Calculated results with some random noise added

Task: estimate the approximate HSE06 hybrid DFT result for a nearest-neighbor Al_Zr–W_Hf pair in ordered Hf0.5Zr0.5O2 (space group Pc, No. 7) (ordered mixed crystal) (remark: some electrons of Al_Zr–W_Hf(-4) may be the host's own; some electrons of W_Hf(-3) may be the host's own).
Answer: binding energy (energy released on pairing) for Al_Zr[-] + W_Hf[3-] -> (Al_Zr–W_Hf)[4-] -0.24 eV

Task: estimate the approximate HSE06 hybrid DFT result for a nearest-neighbor C_O–Ga_Al pair in α-aluminum oxide (remark: C_O–Ga_Al(+4) may not be converged; C_O(+4) may not be converged).
Answer: binding energy (energy released on pairing) for C_O[4+] + Ga_Al[0] -> (C_O–Ga_Al)[4+] 0.16 eV

Task: estimate the approximate HSE06 hybrid DFT result for a nearest-neighbor C_Ga–C_Ga pair in gallium(III) nitride.
Answer: binding energy (energy released on pairing) for C_Ga[+] + C_Ga[+] + e⁻ -> (C_Ga–C_Ga)[+] 1.84 eV

Q: What does approximate HSE06 hybrid DFT give for Zr on Hf's site next to interstitial Li in monoclinic HfO2 (space group P21/c) (remark: some electrons of Zr_Hf–Li_i(0) may be the host's own; some electrons of Zr_Hf–Li_i(-1) may be the host's own)?
A: The (0/-) thermodynamic transition level above the valence band edge is 5.71 eV.